Neither calculated nor measured, every value below is a machine-learned model's estimate of what the named method would find. Some random noise has been added.

Evaluating the complex binding energy for neutral pair from neutral constituents (positive = bound) for Fe at an interstitial site neighboring a Pd substitutional on Cu in Cu$_2$O (cuprous oxide) (Pn-3m, No. 224) with ML-predicted HSE gives about 1.31 eV.
Within the ML-predicted HSE approximation, the association energy (positive = bound) for neutral pair from neutral constituents for the Ag-Li pair ($\mathrm{Ag_{i}}$–$\mathrm{Li_{i}}$) in zircon-type ZrSiO$_{4}$ takes the value 0.68 eV.
Note that the ML-predicted HSE binding energy (positive if they attract) (between neutral defects) for a defect pair of a Be dopant on a Zr site and a Cl dopant on an O site (Be_Zr–Cl_O) in zircon (ZrSiO4) is 6.9 eV.
[ML-predicted HSE] The binding energy of the complex for neutral pair from neutral constituents (isolated defects minus complex) for interstitial Mo next to interstitial W in alpha-quartz GeO2 (P3121) is 0.9 eV.
If you need the binding energy (positive if they attract) (between neutral defects) for the W-B pair (W_B–B_i) in zinc-blende BN, ML-predicted HSE gives about -0.1 eV.
The ML-predicted HSE prediction for the E_bind for neutral pair from neutral constituents (positive if bound) of a vacancy of Ga next to interstitial Ta in CuAu-I ordered InGaAs2 (P-4m2, an ordered alloy) is about 3.6 eV.
Property: Eb for neutral pair from neutral constituents (positive = bound); system: a Niᵢ-Scᵢ pair in 2H-aluminium nitride; ML-predicted HSE value: about 2.4 eV.
ML-predicted HSE | the nearest-neighbour pair of the chromium adatom and indium on the Mo sublattice in 1L molybdenum diselenide (remark: all defects neutral) | defect-defect binding energy | 2.4 eV
The Eb for neutral pair from neutral constituents (energy released on pairing) for a complex of a Ba-on-La substitution and vanadium at an interstitial site in A-La₂O₃, according to ML-predicted HSE, is about 4.17 eV.
Entry for the Y–O complex (Y_Ga–O_i) in gallium monoarsenide: ML-predicted HSE association energy for neutral defects (isolated defects minus complex) = 0.7 eV.
Evaluating the neutral complex binding energy for a single boron adatom immediately neighbouring one sodium atom adsorbed on the sheet in 1L molybdenum ditelluride with ML-predicted HSE gives 1.25 eV.
The ML-predicted HSE value of the pair binding energy for neutral pair from neutral constituents (positive means attraction) for the Cu-Te pair (Cu_i–Te_C) in 3C-SiC is -0.35 eV.
Estimated neutral-pair binding energy (positive when the pair is more stable than its separate neutral parts) for the 1NN complex of beryllium at a site normally held by W with vanadium on the W sublattice in 1L tungsten diselenide (ML-predicted HSE): 0.87 eV.
For the binding energy (positive if they attract) (between neutral defects) for a pair made of a scandium interstitial and arsenic replacing tellurium in zinc telluride, the ML-predicted HSE value is 2.6 eV.
As for a Se–Zn defect pair (Se_{O}–Zn_{i}) in ceria (CeO2), the binding energy (positive if they attract) (between neutral defects) with ML-predicted HSE comes out at -0.10 eV.
System: molybdenum on the zirconium site neighboring antimony on the oxygen site (Mo_Zr–Sb_O) in baddeleyite (zirconium oxide); functional: ML-predicted HSE; binding energy (positive if they attract) (between neutral defects): 1.5 eV.
